Machine-learning estimates, not calculations

Fm-3m Rb2PtCl6(111) on Fm-3m Tl2PtCl6(111) by ML-r2SCAN+rVV10 -> work of separation 0.35 J/m^2
Al(001)–Ti-ended Ti2SC(0001) interface by ML-r2SCAN+rVV10 (remark: this method has passed no lab check, and failed one on pairs that react) -> work of separation 3.91 J/m^2
film of cubic Ag(100) on cubic Gd2Ti2O7(100) by ML-r2SCAN+rVV10 (remark: this method failed a lab check: work of separation) -> work of separation 0.51 J/m^2
film of cubic ScAl3(111) on orthorhombic SrZnO2(001) by ML-r2SCAN+rVV10 (remark: this method failed a lab check: work of separation) -> work of separation 1.63 J/m^2
film of cubic Pb(111) on hexagonal Ru2B3(10-12) by ML-r2SCAN+rVV10 -> work of separation 2.26 J/m^2
film of tetragonal RuO2(100) on hexagonal BaAgP(10-10) by ML-r2SCAN+rVV10 (remark: this method failed a lab check: work of separation) -> work of separation 1.43 J/m^2
film of cubic PdSb2(100) on tetragonal Pa(110) by ML-r2SCAN+rVV10 -> work of separation 2.45 J/m^2
P2/c MgWO4(010) on I-42d CdSiAs2(110) by ML-r2SCAN+rVV10 -> work of separation 0.24 J/m^2
film of cubic Pb(111) on cubic LaSn3(111) by ML-r2SCAN+rVV10 -> work of separation 1.05 J/m^2
film of rhombohedral KPrO2(10-14) on cubic RuSi(100) by ML-r2SCAN+rVV10 -> work of separation 1.04 J/m^2
film of tetragonal HfH2(101) on hexagonal RhTe(10-11) by ML-r2SCAN+rVV10 -> work of separation 2.43 J/m^2
film of cubic Ni3Ge(100) on monoclinic InTaO4(110) by ML-r2SCAN+rVV10 (remark: this method failed a lab check: work of separation) -> work of separation 1.96 J/m^2
film of cubic TbTe(100) on tetragonal AuI(001) by ML-r2SCAN+rVV10 (remark: this method failed a lab check: work of separation) -> work of separation 0.62 J/m^2
film of cubic Mo(100) on hexagonal Ti2AlC(0001) by ML-r2SCAN+rVV10 -> work of separation 4.38 J/m^2
Fm-3m NaCl(100) on Fm-3m Xe(100) by ML-r2SCAN+rVV10 -> work of separation 0.12 J/m^2
film of monoclinic Ir4Si5(001) on orthorhombic TiB(001) by ML-r2SCAN+rVV10 -> work of separation 3.91 J/m^2
R-3m RbHoSe2(10-11) on R-3m Sr2NI(10-11) by ML-r2SCAN+rVV10 -> work of separation 0.75 J/m^2
Cmcm Pd3Te2(010) on P4/nmm LiOH(001) by ML-r2SCAN+rVV10 (remark: this method failed a lab check: work of separation) -> work of separation 0.33 J/m^2
film of cubic HfW2(100) on cubic V(100) by ML-r2SCAN+rVV10 -> work of separation 5.09 J/m^2
film of cubic AuZn(110) on cubic HfO2(110) by ML-r2SCAN+rVV10 (remark: this method failed a lab check: work of separation) -> work of separation 1.2 J/m^2
film of hexagonal Si3N4(10-10) on trigonal CaMg2As2(0001) by ML-r2SCAN+rVV10 -> work of separation 2.14 J/m^2
Pt(111)–C-ended Ti3AlC(111) interface by ML-r2SCAN+rVV10 (remark: this method has passed no lab check, and failed one on pairs that react) -> work of separation 5.23 J/m^2
film of cubic NdZn(100) on cubic Ca(100) by ML-r2SCAN+rVV10 -> work of separation 1.58 J/m^2
film of hexagonal Ni3N(0001) on cubic SnTe(111) by ML-r2SCAN+rVV10 (remark: this method failed a lab check: work of separation) -> work of separation 1.73 J/m^2